Properties predicted by machine learning for materials that may not exist (not calculations):

- ZnAg8SnAu4 (R-3m, No. 166): ML-DFT (r2SCAN) resistivity × MFP along the best axis 12 ×10⁻¹⁶ Ω m²
- Ta3Ti3AlCu2Si (P-6m2, No. 187): ML-DFT (r2SCAN) optical reflectivity R at 450 nm 50 %
- KTa(AsO4)2 (P-3, No. 147): ML-DFT (r2SCAN) r²SCAN energy gap without spin-orbit interaction 4.0 eV
- HfPt6In (P4/mmm, No. 123): ML-DFT (r2SCAN) E_coh 6.2 eV/atom